Surrogate-model predictions

[surrogate r2SCAN+rVV10] AuZn(110) on SrGa4(112): separation work = 1.7 J/m^2
[surrogate r2SCAN+rVV10] Fd-3m PrMg2(111) on P63/mmc Ti2AlC(0001): separation work = 2.6 J/m^2
[surrogate r2SCAN+rVV10] gadolinium antimonide (100) on LiGa(110): separation work = 1.3 J/m^2
[surrogate r2SCAN+rVV10] Ca4P2O(001) on TiPtSn(100): separation work = 1.6 J/m^2